| Compound | Symmetry | Method | Lowest plasmon excitation energy [eV] |
|---|---|---|---|
| CaMg2Mn2 | I4/mmm | ML-r²SCAN | 11 |
| Na2Ba | P63/mmc | ML-r²SCAN | 5 |
| Zn2TiCo | P4mm | ML-r²SCAN | 14 |
| ZrPdAu4 | P6/mmm | ML-r²SCAN | 11 |
| Hf3Mg4V9Zr4 | #194 | ML-r²SCAN | 15 |
| BPtSi4Y2 | #38 | ML-r²SCAN | 17 |
| Ba10Gd4O3 | #139 | ML-r2SCAN+rVV10 | 7 |
| La2Mg3Pd | #69 | ML-r²SCAN | 11 |
| LuO6Pa2 | #71 | ML-r²SCAN | 6 |
| AuN3Zr4 | #166 | ML-r²SCAN | 14 |
| CoFe6MnPtRh | #99 | ML-r²SCAN | 15 |
| CaMg3Sc2 | #123 | ML-r²SCAN | 11 |
| Ba3BiPd8 | #160 | ML-r²SCAN | 10 |
| Y3P2S | P-3m1 | ML-r²SCAN | 1 |
| GaSbZn3 | #11 | ML-r2SCAN+rVV10 | 13 |
| La2Ni3Sr | #191 | ML-r²SCAN | 10 |
| Al2NbTi3 | #8 | ML-r²SCAN | 18 |
| Ti2Pd2Li | P4/mbm | ML-r²SCAN | 11 |
| Cu4InFe15 | P4/mmm | ML-r²SCAN | 13 |
| AgCuNiSi2Sr3 | #194 | ML-r²SCAN | 11 |
| NiSiY2 | #38 | ML-r²SCAN | 14 |
| AgAuTe4 | #10 | ML-r2SCAN+rVV10 | 16 |
| La2Zn3Si | Fmmm | ML-r²SCAN | 13 |
| Ca2In3MgZn4 | #194 | ML-r²SCAN | 12 |